Q: What does ML-r2SCAN+rVV10 give for Sc3S4 (space group C2/m)?
A: The spin-orbit-corrected cohesive energy E_coh is 5.73 eV/atom.

Q: What does ML-r²SCAN give for Sr5Ni2Ge (space group Cmcm)?
A: The ħω_p (max) is 2.24 eV.

Task: estimate the ML-r2SCAN+U result for FeNi3O6 (space group R-3).
Answer: gap to the next-higher conduction band in the same spin channel 0.05 eV

Task: estimate the ML-r²SCAN result for LaCrO4Cl (space group C2/m).
Answer: r2SCAN gap without SOC 1.94 eV